Machine-learning estimates, not calculations

| compound | functional | work of separation [J m-2] |
|---|---|---|
| Imma BaAg2(011) deposited on P63/mmc Ta2AlC(0001) | ML-r²SCAN+rVV10 | 2.1 |
| P63/mmc MoS2(0001) deposited on P4mm PbTiO3(100) | ML-r²SCAN+rVV10 | 0.57 |